Estimates for ideal, clean interfaces

Ni5Ge3(100) (C2)/CuScS2(11-20) (P3m1) interface
functional: estimated r2SCAN+rVV10
remark: this method failed a lab check: work of separation
ideal work of separation: 1.9 J/m^2

Pt(100) (Fm-3m)/Pb2ZrTiO6(110) (I4mm) [perovskite (100)] interface
functional: estimated r2SCAN+rVV10
remark: this method failed a lab check: work of separation
ideal work of separation: 1.58 J/m^2

PbSe(100) (Fm-3m)/Ca2AsI(10-14) (R-3m) interface
functional: estimated r2SCAN+rVV10
ideal work of separation: 0.99 J/m^2

Pm-3m NbO(110) on Im-3m Na(111)
functional: estimated r2SCAN+rVV10
ideal work of separation: 0.83 J/m^2

Sb(0001) (R-3m)/CoSn(0001) (P6/mmm) interface
functional: estimated r2SCAN+rVV10
ideal work of separation: 1.79 J/m^2

Hf3Al3C5(0001) (P6_3/mmc)/Ba3P4(100) (Fdd2) interface
functional: estimated r2SCAN+rVV10
remark: this method failed a lab check: work of separation
ideal work of separation: 1.62 J/m^2

R-3c Zr3O(0001) on I4/mmm Ca4Sb2O(001)
functional: estimated r2SCAN+rVV10
remark: this method failed a lab check: work of separation
ideal work of separation: 1.38 J/m^2

VB2(10-12) (P6/mmm)/SrHBr(001) (P4/nmm) interface
functional: estimated r2SCAN+rVV10
remark: this method failed a lab check: work of separation
ideal work of separation: 0.57 J/m^2

MoTe2(001) (P2_1/m)/MgAl2C2(10-11) (P-3m1) interface
functional: estimated r2SCAN+rVV10
remark: this method failed a lab check: work of separation
ideal work of separation: 0.76 J/m^2

Cu2GeS3(010) (Cc)/ScNbO4(110) (P2/c) interface
functional: estimated r2SCAN+rVV10
ideal work of separation: 0.92 J/m^2

P-3m1 SrMg2N2(10-11) on Fd-3m Ca2Ta2O7(110)
functional: estimated r2SCAN+rVV10
ideal work of separation: 1.24 J/m^2

SiSe2(010) (Ibam)/PdP2O6(010) (Pmna) interface
functional: estimated r2SCAN+rVV10
ideal work of separation: 0.2 J/m^2

Ca2Ta2O7(100) (Fd-3m)/CdP2(100) (Pna2_1) interface
functional: estimated r2SCAN+rVV10
ideal work of separation: 0.83 J/m^2

I4/mmm La2O2Te(103) on Pm-3m RbHgF3(110)
functional: estimated r2SCAN+rVV10
ideal work of separation: 1.35 J/m^2

CsF(100) (Fm-3m)/SiSe2(010) (Ibam) interface
functional: estimated r2SCAN+rVV10
ideal work of separation: 0.17 J/m^2

V3Si(100) (Pm-3n)/TaP(103) (I4_1md) interface
functional: estimated r2SCAN+rVV10
ideal work of separation: 3.38 J/m^2